| compound | space group | method | predicted excess of the optical onset over the energy gap [eV] |
|---|---|---|---|
| ScCaNS | R3m, No. 160 | ML-r2SCAN shifted to the HSE06 gap | 0.863 |
| HgLiRbSe2 | I-4m2, No. 119 | ML-r2SCAN+rVV10 shifted to the HSE06 gap | 0.050 |
| C14H28Ti2O6 | P-1 | ML-r2SCAN+rVV10 shifted to the HSE06 gap | 0.039 |
| SnCdAg2Se3S | Cm, No. 8 | ML-r2SCAN+rVV10 shifted to the HSE06 gap | 0.050 |
| KGeClF2 | P21/m, No. 11 | ML-r2SCAN+rVV10 shifted to the HSE06 gap | 0.112 |
| Zn4Bi6O13 | Amm2 | ML-r2SCAN shifted to the HSE06 gap | 0.490 |
| C12H14Br2I4Co2Sn | P21/c, No. 14 | ML-r2SCAN shifted to the HSE06 gap with spin–orbit coupling | 0.066 |
| LaNaAsF | P4/nmm | ML-r2SCAN shifted to the HSE06 gap | 0.146 |
| C12H8F2OSe | P-1, No. 2 | ML-r2SCAN+rVV10 shifted to the HSE06 gap | 0.060 |
| La17Al4C9N33 | F-43m | ML-r2SCAN shifted to the HSE06 gap | 0.351 |
| K5Si9AuSe10 | I4mm, No. 107 | ML-r2SCAN+rVV10 shifted to the HSE06 gap | 0.157 |
| Bi6BaO16S2 | P-1, No. 2 | ML-r2SCAN shifted to the HSE06 gap | 0.180 |